# Learned estimates of DFT results for real and hypothetical materials

## CaSi24Ti11 (space group R-3m, No. 166)
ML-r2SCAN results
incompressibility: 133 GPa

## IrRhScW (space group Pmmm, No. 47)
ML-r2SCAN results
rigidity modulus: 103 GPa

## OP2Sr4 (001) surface (space group I4/mmm, No. 139), from the bulk band edges
ML-HSE06 results
ionization energy: 3.64 eV

## a-GaSiS (atomic ratio Ga:Si:S = 4:15:81)
ML-r²SCAN+D3 results
remark: a learned potential made the glass
energy of formation: -0.29 eV atom⁻¹

## In3LiSb2Se2 (114) surface (space group P-4m2, No. 115)
ML-r²SCAN+rVV10 results
surface energy: 0.51 J m⁻²

## Nb3O16TaY4 (space group P-4m2, No. 115), temperature: 300
ML-r2SCAN results
r2SCAN-BTE orientationally averaged lattice thermal conductivity at 300 K in the isotopically pure limit: 2.95 W/(m·K)

## Ge2STe2 (space group Pmn21)
ML-r²SCAN+rVV10 results
rigidity modulus: 12.7 GPa

## a-GeAsTeSe (atomic ratio Ge:As:Te:Se = 46:14:30:10)
ML-r²SCAN with HSE06's shift results
remark: a learned potential made the glass; this method failed a lab check
estimated optical gap E_opt from Tauc extrapolation: 0.43 eV

## Ba4Bi2PdSb2 (space group C2/m, No. 12)
ML-r²SCAN+rVV10 results
enthalpy of formation: -1.01 eV atom⁻¹

## PbZn6Pu7F42 (space group P1)
ML-r²SCAN0 results
estimated bandgap energy: 4.49 eV

## MnPd5Rh6 (space group Cmmm, No. 65)
ML-r2SCAN results
rigidity modulus: 93 GPa

## GeIn2MgP4 (space group I-42m, No. 121)
ML-r²SCAN+rVV10 results
rigidity modulus: 33.9 GPa

## NiSc2Tl3 (space group P63/mmc, No. 194)
ML-r2SCAN results
ħω_p: 3.13 eV

## Pd2ScY (space group Fm-3m, No. 225)
ML-LDA results
enthalpy of formation: -0.87 eV atom⁻¹

## Cl2Hg3S2 (space group I213, No. 199)
ML-r²SCAN and r²SCAN+rVV10 results
low-frequency dielectric constant: 14.7

## KTaO3/NaSbO3 heterojunction, (001) orientation, at the in-plane lattice constant of LaAl0.25In0.75O3
an ML model of a dielectric-dependent hybrid + spin-orbit coupling results
remark: this method failed a lab check
CBM of the second layer relative to the first layer: -1.41 eV